According to ML-HSE, amorphous Fe54Al46 oxynitride with 28% N (remark: a learned potential made the glass) has an estimated electronic band gap taking tail states into account of 3.29 eV.